Estimates for ideal, clean interfaces

Formula; Theory; Remark; Work of separation (WoS) [J/m²]
Ti3SiC2 (0001) [P63/mmc] covered by Ta2N (0001) [P-31m]; ML-estimated r2SCAN+rVV10; -; 6.22
CdF2 (111) [Fm-3m] covered by K2S (111) [Fm-3m]; ML-estimated r2SCAN+rVV10; -; 0.35
ThSe2 (100) [Pnma] covered by Ni (111) [Fm-3m]; ML-estimated r2SCAN+rVV10; this method failed a lab check: work of separation; 1.61
Mo3Ge (100) [Pm-3n] covered by V (110) [Im-3m]; ML-estimated r2SCAN+rVV10; -; 4.98
TiSi2 (001) [Cmcm] covered by TaB (010) [Cmcm]; ML-estimated r2SCAN+rVV10; -; 4.39
BaNb7O9 (001) [P4/mmm] covered by AuSn (10-10) [P63/mmc]; ML-estimated r2SCAN+rVV10; -; 0.94
Sn (100) [I41/amd] covered by Cu2SnTe3 (010) [Imm2]; ML-estimated r2SCAN+rVV10; -; 0.55
PdCu3 (100) [Pm-3m] covered by CoSi2 (110) [Fm-3m]; ML-estimated r2SCAN+rVV10; -; 3.46
Rb2CaH4 (001) [I4/mmm] covered by In (001) [I4/mmm]; ML-estimated r2SCAN+rVV10; this method failed a lab check: work of separation; 0.39
InGaN2 (110) [Pmc21] [wurtzite (10-10)] covered by Ac (100) [Fm-3m]; ML-estimated r2SCAN+rVV10; this method failed a lab check: work of separation; 2.23
HfSe3 (001) [P21/m] covered by Sr2GeSe4 (100) [Ama2]; ML-estimated r2SCAN+rVV10; -; 0.3
C (111) [Fd-3m] covered by LaNi2 (111) [Fd-3m]; ML-estimated r2SCAN+rVV10; this method failed a lab check: work of separation; 4.08
Pm-3m TmMg(100) on Pnma CsPbBr3(010); ML-estimated r2SCAN+rVV10; this method failed a lab check: work of separation; 1.79
TiSb2 (101) [I4/mcm] covered by FePt (001) [P4/mmm]; ML-estimated r2SCAN+rVV10; -; 3.57
Pnma HfSi(001) on Pnma PtSi(011); ML-estimated r2SCAN+rVV10; -; 2.33
Th2N2Te (101) [I4/mmm] covered by TiRe (100) [Pm-3m]; ML-estimated r2SCAN+rVV10; this method failed a lab check: work of separation; 2.17
SrZn2P2 (0001) [P-3m1] covered by DyCl3 (001) [Cmcm]; ML-estimated r2SCAN+rVV10; -; 0.27
Pm-3m SrHg(100) on F-43m GaSb(100); ML-estimated r2SCAN+rVV10; this method failed a lab check: work of separation; 1.64
Pm-3m TiRe(100) on I4/m Ba2CaWO6(001); ML-estimated r2SCAN+rVV10; this method failed a lab check: work of separation; 3
Sb2S3 (100) [Pnma] covered by Fe3Al (100) [Fm-3m]; ML-estimated r2SCAN+rVV10; this method failed a lab check: work of separation; 2.31
Pnma Nb2C(100) on P21/m Ir4Si5(001); ML-estimated r2SCAN+rVV10; -; 4.24
MoO2 (100) [P21/c] covered by ErMg (110) [Pm-3m]; ML-estimated r2SCAN+rVV10; -; 3.38
SrAs (10-10) [P-62m] covered by TaAs (101) [I41md]; ML-estimated r2SCAN+rVV10; this method failed a lab check: work of separation; 1.7
NdMg2 (100) [Fd-3m] covered by Cu (111) [Fm-3m]; ML-estimated r2SCAN+rVV10; -; 2.32
AuSn4 (110) [Ccce] covered by NbN (10-10) [P-6m2]; ML-estimated r2SCAN+rVV10; -; 1.16
Pd20Te7 (11-20) [R-3] covered by MoSi2 (110) [I4/mmm]; ML-estimated r2SCAN+rVV10; -; 2.86
RbSmSe2 (0001) [R-3m] covered by Cu (111) [Fm-3m]; ML-estimated r2SCAN+rVV10; this method failed a lab check: work of separation; 0.38
TlBiS2 (01-12) [R-3m] covered by VTc (110) [Pm-3m]; ML-estimated r2SCAN+rVV10; this method failed a lab check: work of separation; 2.29
Ca (100) [Fm-3m] covered by NiSi (001) [Pnma]; ML-estimated r2SCAN+rVV10; -; 2.17
PrN (100) [Fm-3m] covered by CoSn (0001) [P6/mmm]; ML-estimated r2SCAN+rVV10; this method failed a lab check: work of separation; 1.96
P63/mcm Zr5Al3C(10-10) on Cmce Bi2TeO6(010); ML-estimated r2SCAN+rVV10; this method failed a lab check: work of separation; 4.73
Ni3Si (111) [Pm-3m] covered by CoPt (001) [P4/mmm]; ML-estimated r2SCAN+rVV10; -; 4.37